Crystal & Space group & Case & Theory & Remark & Formation energy with Fermi level in mid gap [eV] \\
\hline
lanthanum vanadate & P2$_{1}$/c & interstitial F atom (F$_\text{i}$), at the chemical potential limit most favorable to the defect & ML-r²SCAN with HSE06 band edges & further charges may be stable & 1.51 \\